Estimated by a model fitted to DFT

We ran ML-r2SCAN+rVV10 on Fm-3m Th(100) on Pbcn W2C(111) and found that its ideal work of separation (W_sep) is 3.88 J/m2.

We ran ML-r2SCAN+rVV10 on YbIn (110) grown on BaSb2O6 (10-12) (remark: this method failed a lab check: work of separation) and found that its ideal work of separation (W_sep) is 2.72 J/m2.

When Ag2F (01-11) grown on BaBr2 (001) is calculated with ML-r2SCAN+rVV10 (remark: this method failed a lab check: work of separation), the ideal work of separation (W_sep) is 0.68 J/m2.

We ran ML-r2SCAN+rVV10 on Ta6S (100) grown on Re (0001) and found that its ideal work of separation (W_sep) is 4.44 J/m2.

When Ir4Si5 (001) grown on ZrTe2 (0001) is calculated with ML-r2SCAN+rVV10, the ideal work of separation (W_sep) is 0.88 J/m2.

We ran ML-r2SCAN+rVV10 on Pnna GeAsSe(001) on P43212 ZnP2(001) and found that its ideal work of separation (W_sep) is 0.36 J/m2.

When PbBi2S4 (001) grown on Na2Se (111) is calculated with ML-r2SCAN+rVV10, the ideal work of separation (W_sep) is 0.35 J/m2.

When Fm-3m Cu(100) on Pm-3m KHgF3(100) is calculated with ML-r2SCAN+rVV10 (remark: this method failed a lab check: work of separation), the ideal work of separation (W_sep) is 2.35 J/m2.

We ran ML-r2SCAN+rVV10 on Fe3C (010) grown on YMg (100) and found that its ideal work of separation (W_sep) is 2.61 J/m2.

We ran ML-r2SCAN+rVV10 on ZrPtGe (100) grown on Ti5Si3 (10-10) and found that its ideal work of separation (W_sep) is 3.87 J/m2.

We ran ML-r2SCAN+rVV10 on Mo3Ga (111) grown on Si (111) (remark: this method failed a lab check: work of separation) and found that its ideal work of separation (W_sep) is 4.22 J/m2.

When I4mm Pb2ZrTiO6(100) [perovskite (110)] on P21/c XeF4(10-2) is calculated with ML-r2SCAN+rVV10, the ideal work of separation (W_sep) is 2.18 J/m2.

We ran ML-r2SCAN+rVV10 on LaPb3 (100) grown on Nb3Te4 (10-10) and found that its ideal work of separation (W_sep) is 1.18 J/m2.

When Im-3m V(110) on P63/mmc SrCuAs(11-20) is calculated with ML-r2SCAN+rVV10 (remark: this method failed a lab check: work of separation), the ideal work of separation (W_sep) is 2.42 J/m2.

When CuZn(110) on WSi-ended W5Si3(110) (W5Si3 structure) is calculated with ML-r2SCAN+rVV10 (remark: this method has passed no lab check, and failed one on pairs that react), the separation work is 3.6 J/m2.

When Ni (111) grown on Ru (10-11) is calculated with ML-r2SCAN+rVV10, the ideal work of separation (W_sep) is 5.04 J/m2.

When Pb(111) on CeO2(110) (fluorite structure) is calculated with ML-r2SCAN+rVV10 (remark: this method failed a lab check: a work of adhesion's change between two substrates), the separation work is 0.92 J/m2.

When tetragonal MoO2 (100) grown on tetragonal ZrO2 (101) is calculated with ML-r2SCAN+rVV10 (remark: this method failed a lab check: work of separation), the ideal work of separation (W_sep) is 0.89 J/m2.

We ran ML-r2SCAN+rVV10 on CoPt (100) grown on ilmenite-type CaSnO3 (10-14) (remark: this method failed a lab check: work of separation) and found that its ideal work of separation (W_sep) is 1.58 J/m2.

When NiB (010) grown on Nb2Se3 (10-1) is calculated with ML-r2SCAN+rVV10, the ideal work of separation (W_sep) is 0.96 J/m2.

We ran ML-r2SCAN+rVV10 on Ru (10-11) grown on InI (001) (remark: this method failed a lab check: work of separation) and found that its ideal work of separation (W_sep) is 1.66 J/m2.

When P-3m1 Sb2Te(0001) on P63/mmc Cr2AlC(0001) is calculated with ML-r2SCAN+rVV10, the ideal work of separation (W_sep) is 2.38 J/m2.

We ran ML-r2SCAN+rVV10 on WC (10-10) grown on Hf5Te4 (110) and found that its ideal work of separation (W_sep) is 2.19 J/m2.

We ran ML-r2SCAN+rVV10 on Li (110) grown on RbHoO2 (10-14) (remark: this method failed a lab check: work of separation) and found that its ideal work of separation (W_sep) is 0.81 J/m2.

We ran ML-r2SCAN+rVV10 on F-43m BAs(110) on I-42d ZnSnAs2(110) and found that its ideal work of separation (W_sep) is 1.12 J/m2.

We ran ML-r2SCAN+rVV10 on GeS (100) grown on ZnTe (100) and found that its ideal work of separation (W_sep) is 0.39 J/m2.

When LiGa (111) grown on fcc Co (111) is calculated with ML-r2SCAN+rVV10, the ideal work of separation (W_sep) is 2.45 J/m2.

When hexagonal La (0001) grown on LaZn (110) is calculated with ML-r2SCAN+rVV10, the ideal work of separation (W_sep) is 1.78 J/m2.

We ran ML-r2SCAN+rVV10 on SrAg5 (0001) grown on CrCl3 (0001) (remark: this method failed a lab check: work of separation) and found that its ideal work of separation (W_sep) is 0.39 J/m2.

We ran ML-r2SCAN+rVV10 on hexagonal La (0001) grown on NiSb2 (101) and found that its ideal work of separation (W_sep) is 2.53 J/m2.

We ran ML-r2SCAN+rVV10 on PtGe (101) grown on W2C (101) and found that its ideal work of separation (W_sep) is 3.65 J/m2.

We ran ML-r2SCAN+rVV10 on TaGe2 (0001) grown on CsO (010) (remark: this method failed a lab check: work of separation) and found that its ideal work of separation (W_sep) is 1.09 J/m2.